Estimated by a model fitted to DFT

Compound; Theory; Work per unit area to separate the interface into two free surfaces [J m-2]
Cu2O(110)/Ba2SnO4(001); surrogate r2SCAN+rVV10; 1.64
AlInAs2(100) [zincblende (110)]/Ag2SO4(011); surrogate r2SCAN+rVV10; 1.58
KLuS2(10-14)/RbH(110); surrogate r2SCAN+rVV10; 0.47
Ag3Sn(001)/MgPd(100); surrogate r2SCAN+rVV10; 2.63